Estimated by a model fitted to DFT

formula & method & remark & work of separation [J/m^2] \\
\hline
Tc(10-10) deposited on Cr3Si(111) & ML-predicted r2SCAN+rVV10 & - & 5.4 \\
V(110) deposited on Pt2Ge(11-21) & ML-predicted r2SCAN+rVV10 & - & 4.9 \\
Cd(0001) on Sn-ended Zr2SnC(0001) (211 MAX structure) & ML-predicted r2SCAN+rVV10 & this method has passed no lab check, and failed one on pairs that react & 1.3 \\
ZrN(100) deposited on OsAl2(101) & ML-predicted r2SCAN+rVV10 & this method failed a lab check: work of separation & 2.4 \\
Ccce AuSn4(010) on P42/ncm AuI(001) & ML-predicted r2SCAN+rVV10 & this method failed a lab check: work of separation & 0.2 \\
P4/mmm SrNb4O6(001) on Fm-3m LaBi(100) & ML-predicted r2SCAN+rVV10 & - & 0.8 \\
R-3m B13C2(0001) on P21/c MoO2(10-1) & ML-predicted r2SCAN+rVV10 & - & 4 \\
Ba5Nb4O15(0001) deposited on PbF2(111) & ML-predicted r2SCAN+rVV10 & - & 0.4 \\
KI(100) deposited on Sr2GeSe4(010) & ML-predicted r2SCAN+rVV10 & - & 0.3 \\
Lu2Si2O7(010) deposited on BaS(100) & ML-predicted r2SCAN+rVV10 & - & 1 \\
I-42d CuInSe2(101) on P2/c InNbO4(010) & ML-predicted r2SCAN+rVV10 & - & 0.7 \\
P42/mnm RuO2(101) on R-3m PtTe(0001) & ML-predicted r2SCAN+rVV10 & - & 0.6 \\